Output of a DFT surrogate (not simulated directly):

According to ML-r2SCAN with HSE06's shift, amorphous Si61B24La15 oxide (remark: a learned potential made the glass; this method failed a lab check) has a predicted Tauc bandgap Eg of 6.67 eV.
At the ML-r²SCAN level, a dilute Fe solute in Sn (space group I41/amd) shows an enthalpy of solution from the pure element of 1.41 eV.
At the ML-r2SCAN+rVV10 level, an Ag (001) coating on Si-terminated Mo3Si (110) (A15 structure) (remark: this method failed a lab check) shows an interfacial work of separation of 2.19 J/m2.
At the ML-r²SCAN level, Li4TiSe4 (space group I-42m) shows an electronic dielectric permittivity εel (r2SCAN meta-GGA) of 4.52.
According to ML-r²SCAN, CuSi2AsS2 (space group I-4m2, tetragonal) (remark: without LO-TO splitting) has a highest phonon wavenumber at q = 0 (without LO–TO splitting) of 527 cm-1.
At the ML-r²SCAN level, amorphous Hf84Zr12W4 oxide (remark: a learned potential made the glass) shows a low-frequency dielectric constant of 19.5.
According to ML-r²SCAN, ordered SrSn0.5Ge0.5N2 (space group P21, monoclinic) has a B0 of 101 GPa.
According to ML-r2SCAN+rVV10, K2NaPS4 (space group P-1, triclinic) has an electron effective mass of 1.13 m_e.
At the ML-r²SCAN level, glassy silicon lanthanum aluminum oxynitride (La/(Si+La+Al) = 0.28, Al/(Si+La+Al) = 0.08, N/(N+O) = 0.27) (remark: a learned potential made the glass) shows a low-frequency dielectric constant of 11.6.
According to an ML model of a learned potential, glassy gallium oxynitride (N/(N+O) = 0.4) has a mass density of 4.44 g/cm3.
According to ML-r²SCAN, glassy Si0.74B0.13Ge0.13O1.935 (remark: a learned potential made the glass) has a low-frequency dielectric constant of 3.91.
According to ML-r²SCAN, SrCoRuO5 (space group P21/c, monoclinic) has a hole mass of 4.7 m_e.
According to ML-r2SCAN+rVV10, Cs8Ag36Se11S11 (space group Fm-3m) has a modulus of rigidity (G) of 11.2 GPa.
According to ML-r2SCAN+U, Cu2OF2 (space group C2/c, monoclinic) has an enthalpy of formation of -1.39 eV atom⁻¹.
According to ML-r²SCAN, La4Ta12Cu2W3N3 (space group R3m, rhombohedral) has a B0 of 160 GPa.
At the ML model of a learned potential level, 27.4Al2O3-51.9SiO2-20.7La2O3 glass (mol%) shows a mass density of 3.79 g/cm3.